I41/a NbO2(101) on P42/mnm CdP2O6(001), fit 2 by ML-r2SCAN+rVV10 (remark: this method failed a lab check) → W_sep 1.60 J/m^2
Al0.125Ga0.875As0.4375Sb0.5625/CdS0.625Te0.375 on InAs(110) by ML-HSE06 with spin–orbit coupling (remark: this method failed a lab check) → conduction band lineup (CdS0.625Te0.375 measured from Al0.125Ga0.875As0.4375Sb0.5625) -0.11 eV
tetragonal Eu2H3Sc4 in P4, #75, (001) face by ML-r2SCAN meta-GGA → electron work function 2.86 eV
orthorhombic B3Ta5 in Cmcm, #63 by ML-r2SCAN meta-GGA → unscreened plasma frequency 3.93 eV
rhombohedral AgHoO2 in R-3m, #166 by ML-r2SCAN meta-GGA → electron effective mass 0.59 m₀
melt-quenched amorphous Ti–Hf–Ta–O (13.8 at.% Ti, 10.9 at.% Hf, 7.4 at.% Ta and 67.9 at.% O) by ML-r2SCAN+rVV10 (remark: a learned potential made the glass) → Young's modulus E 121 GPa
monoclinic Ni7Pd3 in C2/m, #12 by ML-r2SCAN meta-GGA → ΔH_f 0.05 eV atom⁻¹
Tl(0001)–monolayer MoSSe (Se side down) interface by ML-r2SCAN+rVV10 → work of separation without relaxation 0.46 J/m^2
tetragonal Ba4O5Sn in I4, #79, O vacancy migration, ion charge: -2, path: the easiest by ML-HSE06 on a learned potential's paths → migration energy ΔE_m 0.63 eV
triclinic GePRb3Se7 in P-1, #2, point defect Sb_Se by ML-HSE06 hybrid DFT (remark: further charges may be stable) → acceptor level (-/0) above E_v 1.46 eV
junction between In0.25Al0.75As and In0.125Ga0.875As0.125Sb0.875 on GaSb(110) by ML-HSE06 with spin–orbit coupling (remark: this method failed a lab check) → valence band lineup (In0.25Al0.75As measured from In0.125Ga0.875As0.125Sb0.875) -0.75 eV
Au(111) contact on ε-GaSe(0001) by ML-r2SCAN+rVV10 with HSE06 band edges (remark: this method failed a lab check) → Schottky barrier height for electrons 0.76 eV
Xe(111)/CaZrO3(010) heterojunction by ML-r2SCAN+rVV10 with HSE06 band edges → valence band lineup (Xe measured from CaZrO3) -1.63 eV
triclinic Br12In3K3Na3Rb in P-1, #2 by ML-r2SCAN+rVV10 → estimated energy gap 2.64 eV
monoclinic O12Ta2Y5 in C2/m, #12 by ML-r2SCAN meta-GGA (remark: without LO-TO splitting) → top zone-centre optical mode 765 1/cm
junction between In0.375Ga0.625As0.4375Sb0.5625 and In0.5Al0.5As0.9375Sb0.0625 on InP(001) by ML-HSE06 with spin–orbit coupling (remark: this method failed a lab check) → conduction band lineup (In0.5Al0.5As0.9375Sb0.0625 measured from In0.375Ga0.625As0.4375Sb0.5625) 0.11 eV
junction between Y0.5Bi0.5ScO3 and PbTiO3 on LaScO3(001) by an ML model of a dielectric-dependent hybrid with spin–orbit coupling (remark: this method failed a lab check) → valence band lineup (Y0.5Bi0.5ScO3 measured from PbTiO3) -0.32 eV
Au(110)–monolayer PtS2 interface by ML-r2SCAN+rVV10 → work of separation without relaxation 0.92 J/m^2
monoclinic AlFO4Se in C2/m, #12 by ML-r2SCAN meta-GGA → electron effective mass 0.67 m₀
Cu2CdSnSe2S2 in C2, interstitial H by an ML model of the study of a defect (r2SCAN, against HSE06's band edges) (remark: further charges may be stable) → E_form (mid-gap Fermi level, growth conditions favoring the defect) 1.29 eV
K2Ag3FeO4 in P21/c by ML-r2SCAN+U and HSE06 → ion-clamped dielectric constant 4.09
ReSi–AlGaSb2(001) interface by ML-r2SCAN meta-GGA → interfacial energy 1.44 J/m^2
Sb(0001) coating on wurtzite-type ZnO(11−20) by ML-r2SCAN+rVV10 (remark: this method failed a lab check) → W_sep 0.56 J/m^2
tetragonal BiNbTe3Ti3 in P-42m, #111 by ML-HSEsol → estimated energy gap 0.00 eV
orthorhombic FeGeZn2 in Immm, #71 by ML-r2SCAN meta-GGA → bulk modulus B 99 GPa
junction between BaHf0.75Ti0.25O3 and La0.5Y0.5ScO3 on Ba0.5Pb0.5Hf0.25Sn0.75O3(001) by an ML model of a dielectric-dependent hybrid with spin–orbit coupling (remark: this method failed a lab check) → valence band lineup (BaHf0.75Ti0.25O3 measured from La0.5Y0.5ScO3) -0.14 eV
monoclinic Lu2O7Zr2 in C2/m, #12, (11-2) face by ML-r2SCAN meta-GGA → surface energy σ 1.13 J/m^2
tetragonal Al2NbTi in I-4m2, #119 by ML-r2SCAN meta-GGA → ΔH_f -0.37 eV atom⁻¹
CeIn2BIr4 in Amm2, (100) surface by ML-r2SCAN meta-GGA → surface energy σ 1.46 J/m^2
rhombohedral FeMn2O6Rh in R3, #146 by ML-r2SCAN+U (remark: without LO-TO splitting) → top zone-centre optical mode 618 1/cm
Fm-3m YSb(100) on Fd-3m Ge(100) by ML-r2SCAN+rVV10 with HSE06 band edges (remark: this method failed a lab check) → Schottky barrier height for electrons 0.66 eV
YPd3–4H-SiC(000-1) interface by ML-r2SCAN meta-GGA → interfacial energy 1.23 J/m^2